According to ML-r2SCAN+rVV10 with HSE06 band edges, the Fm-3m Pd(110)/I-42d CdGeAs2(110) interface (remark: this method failed a lab check) has an electron barrier of 0.08 eV.
According to ML-r2SCAN+rVV10 with HSE06 band edges, the Pbcn FeAl3Si2(100)/Fd-3m C(111) interface, fit 2 (remark: this method failed a lab check) has an electron barrier of 4.26 eV.
According to ML-r2SCAN+rVV10 with HSE06 band edges, the P6222 NbSi2(10-10)/R-3m RbLaO2(10-14) interface, fit 2 (remark: this method failed a lab check) has an electron barrier of 1.10 eV.
At the ML-r2SCAN+rVV10 with HSE06 band edges level, the Cmcm NbB(111)/I-42d CdSiAs2(110) interface (remark: this method failed a lab check) shows an electron barrier of 0.61 eV.
According to ML-r2SCAN+rVV10 with HSE06 band edges, the Im-3m Nb(110)/Fm-3m PbSe(100) interface (remark: this method failed a lab check) has an electron barrier of -0.05 eV.
According to ML-r2SCAN+rVV10 with HSE06 band edges, Pm-3m LuMg(110) on F-43m AlAs(110) (remark: this method failed a lab check) has an electron barrier of 0.58 eV.
According to ML-r2SCAN+rVV10 with HSE06 band edges, the Fm-3m LaS(100)/Fm-3m PbTe(100) interface (remark: this method failed a lab check) has an electron barrier of -0.73 eV.
According to ML-r2SCAN+rVV10 with HSE06 band edges, Fm-3m Au(110) on F-43m ScPtSb(110) (remark: this method failed a lab check) has an electron barrier of 0.89 eV.
At the ML-r2SCAN+rVV10 with HSE06 band edges level, the P63/mmc Co(10-11)/Pnma LaGaO3(100) interface (remark: this method failed a lab check) shows an electron barrier of 1.93 eV.
At the ML-r2SCAN+rVV10 with HSE06 band edges level, the I-4 Zr3Te(110)/Fm-3m GeTe(111) interface (remark: this method failed a lab check) shows an electron barrier of 0.19 eV.
At the ML-r2SCAN+rVV10 with HSE06 band edges level, the P-6m2 WC(11-20)/P21/c NdCuS2(001) interface (remark: this method failed a lab check; 4f levels left out) shows an electron barrier of 0.96 eV.
At the ML-r2SCAN+rVV10 with HSE06 band edges level, the Fd-3m TiW(100) [bcc (100)]/Cc Cu2SiSe3(010) interface (remark: this method failed a lab check) shows an electron barrier of 0.59 eV.
According to ML-r2SCAN+rVV10 with HSE06 band edges, Fm-3m Ag(111) on P21/m ZrSe3(001) (remark: this method failed a lab check) has an electron barrier of 0.21 eV.
According to ML-r2SCAN+rVV10 with HSE06 band edges, the P-6m2 ZrTe(10-10)/I-42m Cu2CdSnTe4(101) interface, fit 3 (remark: this method failed a lab check) has an electron barrier of 0.23 eV.
According to ML-r2SCAN+rVV10 with HSE06 band edges, the Im-3m Na(110)/R-3m NaLuS2(0001) interface, fit 2 (remark: this method failed a lab check) has an electron barrier of 0.46 eV.
At the ML-r2SCAN+rVV10 with HSE06 band edges level, the Fm-3m TiN(100)/R-3m RbLuS2(0001) interface, fit 2 (remark: this method failed a lab check) shows an electron barrier of 2.93 eV.
According to ML-r2SCAN+rVV10 with HSE06 band edges, Pm-3m TaIr3(110) on R-3m Ba3P2O8(0001) (remark: this method failed a lab check) has an electron barrier of 2.37 eV.
At the ML-r2SCAN+rVV10 with HSE06 band edges level, the Pm-3m NbO(110)/R-3c Al2O3(01-12) interface (remark: this method failed a lab check) shows an electron barrier of 3.50 eV.
According to ML-r2SCAN+rVV10 with HSE06 band edges, the P63/mmc TaS2(0001)/Pnnm InS(010) interface (remark: this method failed a lab check) has an electron barrier of 0.93 eV.
According to ML-r2SCAN+rVV10 with HSE06 band edges, the Fm-3m TiC(100)/Fd-3m C(111) interface, fit 2 (remark: this method failed a lab check) has an electron barrier of 4.28 eV.
According to ML-r2SCAN+rVV10 with HSE06 band edges, the Pbam Ru5Si3(100)/P3121 Te(10-10) interface (remark: this method failed a lab check) has an electron barrier of 0.32 eV.
At the ML-r2SCAN+rVV10 with HSE06 band edges level, the Fm-3m Ag(110)/I-4 Cu2ZnSnS4(100) interface (remark: this method failed a lab check) shows an electron barrier of 0.65 eV.
At the ML-r2SCAN+rVV10 with HSE06 band edges level, the Pm-3m YPt3(100)/Imm2 SrSi6N8(100) interface (remark: this method failed a lab check) shows an electron barrier of 2.30 eV.
At the ML-r2SCAN+rVV10 with HSE06 band edges level, the I4/mmm Hf3Te2(001)/Pnma MoO3(100) interface (remark: this method failed a lab check) shows an electron barrier of 0.31 eV.
At the ML-r2SCAN+rVV10 with HSE06 band edges level, the P4/mmm TiAlN2(001) [rock salt (100)]/Fm-3m CaS(100) interface (remark: this method failed a lab check) shows an electron barrier of 0.15 eV.
According to ML-r2SCAN+rVV10 with HSE06 band edges, Fm-3m Au(111) on I-42d ZnGeAs2(110) (remark: this method failed a lab check) has an electron barrier of 0.62 eV.
According to ML-r2SCAN+rVV10 with HSE06 band edges, P63/mmc Co(0001) on Pbam PbZrO3(100) (remark: this method failed a lab check) has an electron barrier of 2.04 eV.
According to ML-r2SCAN+rVV10 with HSE06 band edges, the P4/mmm MnGa(001)/Pmn21 Te2SO7(110) interface (remark: this method failed a lab check) has an electron barrier of 2.40 eV.
According to ML-r2SCAN+rVV10 with HSE06 band edges, C2/m TaSb2(001) on F-43m ZnS(110) (remark: this method failed a lab check) has an electron barrier of 1.36 eV.
According to ML-r2SCAN+rVV10 with HSE06 band edges, the Pm-3m TmAu(110)/F-43m LiZnP(110) interface (remark: this method failed a lab check; 4f levels left out) has an electron barrier of 0.71 eV.
At the ML-r2SCAN+rVV10 with HSE06 band edges level, the Fm-3m Cu(100)/P-3m1 CaMg2Bi2(0001) interface (remark: this method failed a lab check) shows an electron barrier of 0.47 eV.
At the ML-r2SCAN+rVV10 with HSE06 band edges level, the Fm-3m TaN(100)/F-43m AlP(110) interface (remark: this method failed a lab check) shows an electron barrier of 0.89 eV.